Ca3NI3 (space group I4132) was studied in ML-r²SCAN, where its ion-clamped dielectric constant (r²SCAN) equals 4.47.
Within ML-r²SCAN, LuNiGa4 (space group Cmcm) is found to have an estimated band gap of 0.00 eV.
Within ML-r²SCAN+rVV10, amorphous As29Sb23Hf14Ga34 (remark: a learned potential made the glass) is found to have a Young's modulus of 58 GPa.
the Ir2Pd3(110) surface (space group P4/mmm) was studied in ML-r²SCAN, where its work function equals 5.22 eV.
Within ML-HSE06 + SOC, the junction between MgSe and Al0.5625Ga0.4375As0.375P0.625, pseudomorphic on InP(110) (remark: this method failed a lab check) is found to have a CBM of Al0.5625Ga0.4375As0.375P0.625 relative to MgSe of -0.48 eV.
Within ML-r²SCAN+rVV10, C15H6F4INO (space group P21) is found to have a formation enthalpy of -0.26 eV/atom.
amorphous Zn84Ti16 oxide was studied in ML-r²SCAN (remark: a learned potential made the glass), where its static relative permittivity εr equals 15.1.
Rb8Sb2Te (space group Immm) was studied in ML-r²SCAN+rVV10, where its effective mass of holes equals 2.40 m0.
Sc5Pd4Si6 (space group Immm) was studied in ML-r²SCAN+rVV10, where its formation enthalpy equals -0.99 eV/atom.
Within ML-r²SCAN+rVV10, amorphous 74.2TiO2·25.8Lu2O3 (remark: a learned potential made the glass) is found to have a density (d) of 6.28 g/cm^3.
Within ML-r²SCAN, Zr3Ta on amorphous HfO2 with 4.5 O/nm² between them (remark: a learned potential made the glass; this method failed a lab check) is found to have an EWF of 3.58 eV.
a-SiAlON (31.1 at.% Si, 7.8 at.% Al, 35.4 at.% O and 25.7 at.% N) was studied in ML-r²SCAN with HSE06's shift (remark: a learned potential made the glass; this method failed a lab check), where its estimated Tauc band gap equals 5.36 eV.
Within ML-r²SCAN, YHf7CoN11 (space group P21/m) is found to have a formation enthalpy of -1.68 eV/atom.
a cubic CaS(100)/tetragonal AlInP2(100) [zincblende (110)] stack was studied in ML-r²SCAN+rVV10 with HSE06 band edges, where its VBM of CaS relative to AlInP2 equals -1.10 eV.
Within an ML model of a dielectric-dependent hybrid + SOC, the junction between β-(AlxGa1−x)2O3 (x = 0.25) and β-(AlxGa1−x)2O3 (x = 0.625), pseudomorphic on β-Ga2O3(−201) (remark: this method failed a lab check) is found to have a CBM of β-Al1.25Ga0.75O3 relative to β-Al0.5Ga1.5O3 of 0.69 eV.
Within ML-r²SCAN, the CsRuS2(100) surface (space group C2/c) is found to have an ionisation energy of 3.29 eV.